# Learned estimates of DFT results for real and hypothetical materials (not first-principles results)

Sc<sub>3</sub>P<sub>2</sub>S [P-3m1, no. 164] / ML-DFT (r2SCAN) / compression modulus: 103 GPa
Co<sub>3</sub>O<sub>4</sub> [R-3m, no. 166] / ML-DFT (r2SCAN) / compression modulus: 106 GPa
ZrPtCuIn [P4/mmm, no. 123] / ML-DFT (r2SCAN) / compression modulus: 150 GPa
Mg<sub>2</sub>ScAl<sub>2</sub>BiO<sub>8</sub> [C2/m, no. 12] / ML-DFT (r2SCAN) / compression modulus: 146 GPa
Mg<sub>10</sub>Zr<sub>2</sub>P<sub>2</sub>W<sub>20</sub>C<sub>3</sub>N<sub>3</sub> [P1, no. 1] / ML-DFT (r2SCAN) / compression modulus: 194 GPa
YVIn<sub>3</sub>Fe<sub>3</sub>O<sub>12</sub> [R3, no. 146] / ML-r2SCAN+U / compression modulus: 185 GPa
Ca<sub>2</sub>BiF [P2<sub>1</sub>/c, no. 14] / ML-r2SCAN+rVV10 / compression modulus: 42.1 GPa
LaTiNbO6 [P312] / ML-DFT (r2SCAN) / compression modulus: 149 GPa
Ba2ScGaS5 [Cmc21] / ML-r2SCAN+rVV10 / compression modulus: 48.6 GPa
LiBeCr(PO<sub>4</sub>)<sub>2</sub> [P3, no. 143] / ML-r2SCAN+U / compression modulus: 116 GPa
Ti<sub>3</sub>GeC<sub>2</sub> [P6<sub>3</sub>/mmc, no. 194] / ML-DFT (PBEsol) / compression modulus: 193 GPa
Ba<sub>2</sub>SiO<sub>4</sub> [P-3m1, no. 164] / ML-DFT (r2SCAN) / compression modulus: 73 GPa
CsKCuPO<sub>4</sub> [P2<sub>1</sub>/c, no. 14] / ML-DFT (r2SCAN) / compression modulus: 29.3 GPa
Ga3Au(SO4)2·2H2O [P1] / ML-DFT (r2SCAN) / compression modulus: 47.2 GPa
SiP<sub>7</sub> [P2<sub>1</sub>/c, no. 14] / ML-DFT (r2SCAN) / compression modulus: 22.9 GPa
Sc2TeSO [Ibca] / ML-r2SCAN+rVV10 / compression modulus: 81 GPa
rhombohedral In3MnC4 [R-3m] / ML-DFT (r2SCAN) / compression modulus: 121 GPa
GaCrMoO<sub>6</sub> [P4<sub>2</sub>nm, no. 102] / ML-r2SCAN+U / compression modulus: 227 GPa
YHfNb<sub>8</sub>V<sub>2</sub> [P6/mmm, no. 191] / ML-DFT (r2SCAN) / compression modulus: 136 GPa
Ni<sub>8</sub>Zn<sub>3</sub>GeSi<sub>12</sub> [P1, no. 1] / ML-DFT (r2SCAN) / compression modulus: 156 GPa
Ir2Si3 [P-31m] / ML-DFT (r2SCAN) / compression modulus: 202 GPa
CaSnLi<sub>2</sub> [Immm, no. 71] / ML-DFT (r2SCAN) / compression modulus: 32.6 GPa
Ba<sub>5</sub>Nb<sub>2</sub>O<sub>9</sub>(O<sub>2</sub>) [C2/c, no. 15] / ML-r2SCAN+rVV10 / compression modulus: 92 GPa
In<sub>2</sub>Pb<sub>9</sub>Al [P4/mmm, no. 123] / ML-DFT (r2SCAN) / compression modulus: 42.8 GPa
Tm<sub>2</sub>RuAl<sub>3</sub> [P6<sub>3</sub>/mmc, no. 194] / ML-DFT (r2SCAN) / compression modulus: 110 GPa
Rb2CuSn18Te24 [Immm] / ML-r2SCAN+rVV10 / compression modulus: 38.7 GPa
Y<sub>2</sub>ZrFe<sub>2</sub>O<sub>8</sub> [R3c, no. 161] / ML-DFT (r2SCAN) / compression modulus: 168 GPa
Ca2VBiO3F6 [P1] / ML-DFT (r2SCAN) / compression modulus: 54 GPa
Pu5NiAu4 [P4/mmm] / ML-DFT (r2SCAN) / compression modulus: 80 GPa
GeCu<sub>2</sub> [P-3m1, no. 164] / ML-DFT (r2SCAN) / compression modulus: 119 GPa
V<sub>3</sub>Si<sub>2</sub>N<sub>2</sub> [P-6m2, no. 187] / ML-DFT (r2SCAN) / compression modulus: 220 GPa
Ho4SeS2 [R-3m] / ML-DFT (r2SCAN) / compression modulus: 82 GPa